ML-r2SCAN+rVV10 gives the 4H SiC(11-20)/CsF(110) [Fm-3m] interface, lattice match 2 (remark: this method failed a lab check) an ideal work of separation of 1.0 J/m^2.
ML-r2SCAN with HSE06 band edges predicts that Nb2AlC/AlGaN2(0001) (remark: this method failed a lab check) has an Ec − EF at the interface of 1.6 eV.
ML-HSE06 predicts that the potassium scandium titanium sulfide K2Sc2TiS6 (C2/m) has an optical permittivity ε_opt of 5.6.
ML-r2SCAN+rVV10 predicts that a-AgGeTe (atomic ratio Ag:Ge:Te = 24:4:72) (remark: a learned potential made the glass) has a gravimetric density of 6.6 g/cc.
ML-r2SCAN gives the zinc magnesium sulfide ZnMgS2 (Pna21) an optical permittivity ε_opt of 4.5.
ML-r2SCAN predicts that CsNa3CdAsP (R3m) has a G-modulus of 11 GPa.
ML-r2SCAN predicts that a-GaSbTe (atomic ratio Ga:Sb:Te = 31:13:56) (remark: a learned potential made the glass) has a static relative permittivity εr of 21.
ML-r2SCAN with hybrid band edges predicts that the GaN/amorphous Pr0.8Ba0.2O0.85N0.37 interface (remark: a learned potential made the glass; this method failed a lab check; 4f levels left out) has a conduction band offset (Pr0.8Ba0.2O0.85N0.37 relative to GaN) of 0.3 eV.
ML-r2SCAN predicts that a-Al–Ca–Si–O–N (25.7 at.% Al, 9.2 at.% Ca, 8.7 at.% Si, 38.9 at.% O and 17.5 at.% N) (remark: a learned potential made the glass) has a static relative permittivity εr of 10.
ML-r2SCAN+rVV10 gives a-B–Si–Na–O (16 at.% B, 15.1 at.% Si, 9.8 at.% Na and 59.1 at.% O) (remark: a learned potential made the glass) a gravimetric density of 2.2 g/cc.
an ML model of a dielectric-dependent hybrid + SOC predicts that the junction between β-Al0.75In0.5Ga0.75O3 and β-(AlxIn1−x)2O3 (x = 0.75) on β-Ga2O3(010) (remark: this method failed a lab check) has a conduction band offset (β-Al1.5In0.5O3 relative to β-Al0.75In0.5Ga0.75O3) of 0.9 eV.
ML-r2SCAN with HSE06 band edges predicts that Br on Se's site in Ag2MgSiSe3S (Cm) (in the growth that favours it most) (remark: further charges may be stable) has a formation energy ΔEf with the Fermi level at the center of the bandgap of 1.0 eV.
ML-r2SCAN gives yttrium sulfofluoride (YSF) (P-6m2) a formation energy from the elements of -3.3 eV/atom.
ML-r2SCAN with HSE06 band edges gives N on the O site (NO) in BaW4O8(PO4)2 (I-42m) (in the growth that favours it most) (remark: further charges may be stable) a formation energy ΔEf with the Fermi level at the center of the bandgap of 1.6 eV.
ML-r2SCAN+rVV10 predicts that Fr3TlSb2As (P212121) has a CBM effective mass of 0.8 m_e.
ML-r2SCAN predicts that the lanthanum tin oxide La5Sn2O12 (C2/m) has a G-modulus of 49 GPa.